Calculated results with some random noise added

- fluorite-type cobalt disilicide, C_i migration: approximate r²SCAN (remark: The final single points moved r2SCAN's barrier by -0.31 eV, so it depends on the k-points, or on which electronic state a run finds; In r2SCAN a form with the displaced host atom further from the guest, or the host further rearranged, lies up to 0.5 eV below the lowest compact form) migration energy along at least the [0 1 1] direction 1.43 eV